A fitted model's guesses (not calculations)

Calculations on a neutral Bi vacancy in Bi2Nb3Te6 (P63/mcm) (Bi-rich) with ML-r2SCAN yield a defect formation energy of 0.70 eV.
Calculations on a neutral O vacancy in HfGe2O6 (Pbcn) (O-rich) with ML-r2SCAN yield a defect formation energy of 4.87 eV.
Calculations on a neutral N vacancy in Ac2Zr2N3 (C2/m) (N-rich) with ML-r2SCAN yield a defect formation energy of 4.03 eV.
Calculations on a neutral Au vacancy in Pt2AuZn2 (P4/mbm) (Au-rich) with ML-r2SCAN yield a defect formation energy of 0.72 eV.
Calculations on a neutral vacant Cu site (Va_Cu) in Zn8Cu3Y3 (Immm) (μ_Cu at the Cu-rich limit) with ML-r2SCAN yield a defect formation energy of 0.98 eV.
Calculations on a neutral vacant O site (Va_O) in AlBO3 (R-3c) (μ_O at the O-rich limit) with ML-HSE06 yield a defect formation energy of 7.07 eV.
With ML-r2SCAN, we obtain for a neutral vacant Ge site (Va_Ge) in La3GeZrSe7 (P6_3) (μ_Ge at the Ge-rich limit) a defect formation energy of -0.16 eV.
With ML-r²SCAN+rVV10, we obtain for a neutral S vacancy in Tb2ZrS5 (Pnma) (S-rich) a defect formation energy of 3.57 eV.